# Approximate values from a learned model for materials that may not exist (not first-principles results)

Within ML-r²SCAN, Ir2Nd5B6 in R-3m, #166 is found to have an elastic modulus c13 of 55 GPa.

Within ML-r2SCAN+U, Sn4FeNaO10 in Pnc2, #30 is found to have a c-axis hole effective mass of 7.8 mₑ.

NaCe2Nb3O12 in P-1, #2 (T = 300 K) was studied in ML-r²SCAN, where its frequency at which the normalised accumulated lattice thermal conductivity reaches 90% equals 260 cm^-1.

BiSeI in P321, #150 was studied in ML-r²SCAN, where its max. longitudinal piezo coefficient d equals 5.8 pC/N.

Within ML-HSE06+D3, NO2VF6 in Cmmm, #65 is found to have a predicted direct band gap of 5.15 eV.

Within ML-r²SCAN, Au2Al9Ca3 in Immm, #71 is found to have an optical reflectivity R at 550 nm of 61.5 %.

Within ML-r2SCAN+rVV10 with HSE06 band edges, Cc Cu2SiSe3(010) on Fm-3m Na2Te(110), fit 3 is found to have an Ec(film) - Ec(substrate) of -0.29 eV.

Within ML-r²SCAN, Ni8Zn3Ga in P3m1, #156 is found to have a μ_0M_s of 0.176 T.

Within ML-r²SCAN, Au2PdMg5 in Pbam, #55 is found to have a largest principal value of ωp of 6.65 eV.

Within ML-r²SCAN, FeZr9Th6Y2N18 in Cmm2, #35 is found to have a product of resistivity and electron mean free path along the most favourable axis of 18.3 ×10⁻¹⁶ Ω m².

Within ML-r2SCAN+rVV10 shifted to the HSE06 gap, KCdB2PbS2Br7 in P-1, #2 is found to have a refractive index extrapolated to infinite wavelength of 2.03.

Within ML-r²SCAN, W2Rh4CuTi5 in I-4m2, #119 is found to have a minimum plasma energy ħω_p of 2.15 eV.